Surrogate-model predictions

| compound | functional | remark | result |
|---|---|---|---|
| body-centered tetragonal indium(110)/β′-TaRu(101) | surrogate r2SCAN+rVV10 | - | interface separation energy 2.45 J m-2 |
| trigonal gallium phosphate (0001)/cubic strontium chloride (111) | surrogate r2SCAN+rVV10 | - | interface separation energy 1.14 J m-2 |
| rhombohedral PdCoO2(0001)/cubic germanium telluride (110) | surrogate r2SCAN+rVV10 | this method failed a lab check: work of separation | interface separation energy 2.97 J m-2 |
| I4/mcm Nb5Si3(101) on Fm-3m Co(110) | surrogate r2SCAN+rVV10 | - | interface separation energy 4.18 J m-2 |
| C40-structured tantalum disilicide (0001)–tin(100) interface | surrogate r2SCAN+rVV10 | this method has passed no lab check, and failed one on pairs that react | work of interfacial separation per unit area 1.84 J m-2 |
| tetragonal strontium tungstate (001)/vacancy-ordered double perovskite cesium zirconium chloride (100) | surrogate r2SCAN+rVV10 | - | interface separation energy 0.24 J m-2 |
| P63/m Ti3Se4(10-10) on Fm-3m Ar(111) | surrogate r2SCAN+rVV10 | this method failed a lab check: work of separation | interface separation energy 0.17 J m-2 |
| cubic strontium zirconate (100)/cubic copper(I) iodide (110) | surrogate r2SCAN+rVV10 | - | interface separation energy 0.63 J m-2 |
| rhombohedral PdCoO2(01-12)/tetragonal copper aluminum diselenide (101) | surrogate r2SCAN+rVV10 | this method failed a lab check: work of separation | interface separation energy 1.44 J m-2 |
| hexagonal Zr5Si3(10-10)/α-Ti3AlC2(0001) | surrogate r2SCAN+rVV10 | - | interface separation energy 4.06 J m-2 |
| orthorhombic YGe(111)/tetragonal tetrapalladium sulfide (110) | surrogate r2SCAN+rVV10 | - | interface separation energy 3.29 J m-2 |
| rutile iridium oxide (100)/orthorhombic Ag3Sn(021) | surrogate r2SCAN+rVV10 | - | interface separation energy 1.9 J m-2 |
| tetragonal tantalum phosphide (101)/cubic Sc3InN(100) | surrogate r2SCAN+rVV10 | - | interface separation energy 3.15 J m-2 |
| tetragonal Hf2Ge(211)/cubic ruthenium aluminide (110) | surrogate r2SCAN+rVV10 | - | interface separation energy 4.05 J m-2 |
| cubic ScPd3(111)/rhombohedral sodium nitrate (0001) | surrogate r2SCAN+rVV10 | this method failed a lab check: work of separation | interface separation energy 0.64 J m-2 |
| hexagonal tungsten carbide (10-10)/tetragonal magnesium silicon arsenide (101) | surrogate r2SCAN+rVV10 | this method failed a lab check: work of separation | interface separation energy 1.77 J m-2 |